Machine-learning estimates for real and hypothetical materials.

We ran ML-r2SCAN on tetragonal SrPdInGe2 in #107 and found that its ħω_p is 4.96 eV.
When a (21-30)-oriented surface of hexagonal Zr2Ti in #189 is calculated with ML-r2SCAN, the work function is 3.46 eV.